Estimates, from a fitted model

compound | ML-estimated band gap [eV]
InGdS3 is 1.7
Ge0.63Sn0.37Bi2Se4 is 0.45
Na3Zn(GaO2)5 is 3.7
NaLa0.92Nd0.08S2 is 3.4
TbKSiCl7 is 5.5
tetragonal Sr0.96Ba0.04CoOF (P4/nmm, #129) is 1.6
trigonal SnLi2GeSe4 (P3_121, #152) is 1.6
Tl2RbAs3Se6 is 1.5
Si6O is 1.1
GdLiS2 is 3.4
Sn0.9Tl0.1S is 1.2
K0.9Rb0.1ZnAs is 1.2
BiSnO2I is 1.8
Fe3K2As4O12 is 2.6
Ti4K3Cd3Bi5 is 0.06
CdAg2F4 is 3.8
SrCdGeS3.2Se0.8 is 3.0
ZnAl2Se1.99O0.01S2 is 3.6
Mn0.72Ge0.28Se is 1.8
ZnSb2S2.46Se1.54 is 1.5
Cu1.34Ni0.66O is 1.6
Al2NaSr4B8Br3O18 is 5.7
Cs2Sr3Se4 is 3.4
Rb3Sb2Cl9 is 2.8
CeP2BiO8 is 3.3
PrSm3O6 is 4.6
BiTeAsS2 is 0.60
CoSr2SbO6 is 2.1
Li2SCl6 is 2.8
Ca0.41Zn0.59O is 4.1
Ge0.1Pb0.9Se0.9O0.1 is 0.40
NaSc(IO3)4 is 4.4